Surrogate-model predictions

formula & space group & system & theory & migration barrier [eV] \\
\hline
monoclinic ZrO$_2$ & P2$_1$/c, No. 14 & interstitial chromium diffusion, +2 charge state & estimated r2SCAN & 2.57 \\